These notes report only estimates from a machine-learned model of what the named methods would give, not calculations or measurements. Some random noise has been added.

Within surrogate DFT-HSE06, the incremental binding energy (separate cluster and interstitial minus the combined complex, all neutral) for the defect in Ge made by adding an extra Cl atom between lattice sites to a complex of one vacancy and three B on adjoining lattice sites comes to 4.24 eV.
Surrogate DFT-HSE06 | the Ti-Nb pair (Ti_Si–Nb_i) in Si | pair binding energy (neutral defects, positive = bound) | 1.5 eV
Next is a single Sn3BV defect in α-germanium, where surrogate DFT-HSE06 puts the total binding energy (fully separated minus clustered, neutral charge states throughout) at 1.7 eV.
The table lists the surrogate DFT-HSE06 cluster binding energy (isolated neutral vacancy and dopants minus the neutral cluster) for the dopant-decorated vacancy Zn2V in diamond-cubic Ge (Fd-3m) as 2.2 eV.
The overall binding energy for a complex of one vacancy and one S and three Bi on adjoining lattice sites in Ge (germanium) (remark: all defects neutral), according to surrogate DFT-HSE06, is 7.39 eV.
Density functional theory with surrogate DFT-HSE06 puts the pair binding energy (neutral pair from neutral constituents, isolated defects minus complex) for nitrogen on a lattice site adjacent to a vanadium interstitial in germanium (Ge) at about 3.7 eV.
[surrogate DFT-HSE06] The capture energy (drop in energy on adding one neutral interstitial to the neutral cluster) for an extra F atom between lattice sites held at a cluster of four Sb substituted next to a vacancy in diamond cubic Si (#227) is about 0.38 eV.
The interstitial trapping energy (energy before capture minus energy after, neutral charge states throughout) that surrogate DFT-HSE06 assigns to an extra Li atom between lattice sites attached to a vacancy decorated with four As on adjacent substitutional sites in germanium is about 2.24 eV.
Question: For a defect pair of B incorporated on the Ge sublattice and a S interstitial (B_Ge–S_i) in zinc blende SiGe (#216, an ordered alloy), what is the binding energy of the complex for neutral pair from neutral constituents (positive means attraction) in surrogate DFT-HSE06? Answer: about 0.7 eV.
Q: What is the surrogate DFT-HSE06 pair binding energy (neutral defects, energy cost of separating the pair) for B on Ge's site next to interstitial Al in zinc-blende SiGe (F-43m, an ordered alloy)? A: 1.8 eV.
In surrogate DFT-HSE06, the stepwise interstitial binding energy associated with the N2V complex in diamond-cubic Ge (Fd-3m) with one C atom in an interstitial position attached (remark: all defects neutral) is about 2.9 eV.
The association energy (neutral pair from neutral constituents, isolated defects minus complex) that surrogate DFT-HSE06 assigns to As on Si's site next to interstitial Co in zinc-blende SiGe (F-43m, an ordered alloy) is 0.8 eV.
For a system consisting of Mn at a substitutional site next to Re at a substitutional site (MnGe–ReGe) in α-germanium, the surrogate DFT-HSE06 binding energy Eb for neutral defects (positive means attraction) is 1.76 eV.
The surrogate DFT-HSE06 result for the E$_{b}$ (neutral pair from neutral constituents, positive means attraction) of Ga on Ge's site next to interstitial F in zinc-blende SiGe (F-43m, an ordered alloy) is about 0.77 eV.
